Surrogate-model predictions

Task: estimate the surrogate r2SCAN+rVV10 result for a Co₂Al₉(001) [P2₁/c]/erbium arsenide (100) [Fm3̄m] stack.
Answer: separation work 1.76 J m⁻²